A fitted model's guesses for possibly hypothetical materials (not calculations)

According to ML-DFT-r2SCAN, the HfOs/ZnO(000-1) contact has an interface energy of -1.53 J/m².

According to ML-DFT-r2SCAN, rhombohedral CuSrAsSe in #160 has an estimated band gap of 0.00 eV.